Predictions of a model fitted to DFT for materials that may not exist

crystal, space group, case, functional, remark, ionization energy [eV]
Nd4O5Se, "P-3m1, #164", (01-12) slab, ML-r2SCAN, 4f levels left out, 4.39
CaCuScTeS2, "Cmcm, #63", (010) slab, ML-r2SCAN, -, 2.99
In2SnSe4, "Fddd, #70", (011) slab, ML-r2SCAN+rVV10, -, 5.49
Zn3Ga6Ge2Se16O12, "P-6m2, #187", (10-10) slab, ML-r2SCAN, -, 5.71
RbErSiS4, P212121, (001) surface, ML-r2SCAN, 4f levels left out, 4.04
GdCrFe6B2O14, P4/mnc, (102) surface, ML-r2SCAN+U, -, 4.91
Sb3AsS4, "Pmn21, #31", (010) slab, ML-r2SCAN+rVV10, -, 5.43
FeAl2V3O12, "I-4, #82", (102) slab, ML-r2SCAN, -, 7.67
Ba2CuInS4, "Pna21, #33", (100) slab, ML-r2SCAN+rVV10, -, 4.11
Bi11GaF36, "C2, #5", (100) slab, ML-r2SCAN, -, 8.43
AlGa2Sb3, "Cc, #9", (010) slab, ML-r2SCAN+rVV10, -, 4.82
ZnGe2O5, "C2/c, #15", (100) slab, ML-r2SCAN, -, 7.26
MgInAl2GeN5, "Cc, #9", (010) slab, ML-r2SCAN, -, 5.19
Ba3MgTe4, I-42m, (102) surface, ML-r2SCAN+rVV10, -, 4.53
STeO6, R-3, (0001) surface, ML-r2SCAN, -, 8.34
Ra2GeS4, "Pnma, #62", (001) slab, ML-r2SCAN, -, 4.71
GaAl2P3, "Cmc21, #36", (310) slab, ML-r2SCAN, -, 5.86
Bi2Sn2O7, P41212, (100) surface, ML-r2SCAN, -, 6.16
SrMg3GeN4, "P42/m, #84", (121) slab, ML-r2SCAN, -, 3.36
TlScS2, "R-3m, #166", (10-12) slab, ML-r2SCAN+rVV10, -, 4.98
Zn2InO2(BO3), "Pbam, #55", (110) slab, ML-r2SCAN, -, 6.15
Mg6GeP2Se12, "I-42m, #121", (103) slab, ML-r2SCAN, -, 5.41
MgSbO2Br, "P21/m, #11", (10-1) slab, ML-r2SCAN+rVV10, -, 6.20
CsInGe2Br6, "R3, #146", (11-20) slab, ML-r2SCAN+rVV10, -, 5.60
Zn3Sb2P4, "P-1, #2", (001) slab, ML-r2SCAN+rVV10, -, 4.67
ScTaPoGeO8, "P21, #4", (30-2) slab, ML-r2SCAN, -, 6.95
Nd2NiSiO6, "P21/c, #14", (001) slab, ML-r2SCAN, 4f levels left out, 4.78
ordered Ba3Mo0.5W0.5Rh2O9, "P-43n, #218", (100) slab, ML-r2SCAN+rVV10, -, 3.16
HfSn2O4, P21/c, (010) surface, ML-r2SCAN, -, 5.12
KCeY4Mg2Te10, "P-1, #2", (112) slab, ML-r2SCAN, -, 4.44
strontium fluoride, "P63/mmc, #194", (11-24) slab, ML-r2SCAN, -, 7.05
BaAl2GeS6, "P1, #1", (101) slab, ML-r2SCAN, -, 5.85